Calculated results with some random noise added

monoclinic ZrO2 (space group P21/c), N on O's site next to interstitial F / approximate HSE06 (remark: N_O–F_i can rearrange into a lower defect; F_i can rearrange into a lower defect) / pairing energy for (N$_{\mathrm{O}}$–F$_{\mathrm{i}}$)′′ from N$_{\mathrm{O}}$′ + F$_{\mathrm{i}}$′ (energy cost of separating the pair): 0.27 eV
monoclinic HfO$_2$ (space group P2$_1$/c), complex of a magnesium atom occupying a hafnium lattice site and a sulfur atom occupying an oxygen lattice site / approximate HSE06 / pairing energy for (Mg$_{\mathrm{Hf}}$–S$_{\mathrm{O}}$)$^{×}$ from Mg$_{\mathrm{Hf}}$′′ + S$_{\mathrm{O}}^{••}$ (energy cost of separating the pair): 2.38 eV
theta-Al$_2$O$_3$ (space group C2/m), complex of a silicon atom occupying an aluminum lattice site and a vacant oxygen site / approximate HSE06 (remark: Si_Al–v_O(-4) can rearrange into a lower defect; some electrons of Si_Al–v_O(-4) may be the host's own; Si_Al–v_O(-4) may not be converged) / pairing energy for n-type limit, E$_F$ = E$_c$ (energy cost of separating the pair): 1.4 eV
diamond cubic Si, complex of interstitial lithium and interstitial oxygen / approximate HSE06 / pairing energy for (Li$_{\mathrm{i}}$–O$_{\mathrm{i}}$)$^{•}$ from Li$_{\mathrm{i}}^{•}$ + O$_{\mathrm{i}}^{×}$ (energy cost of separating the pair): 0.52 eV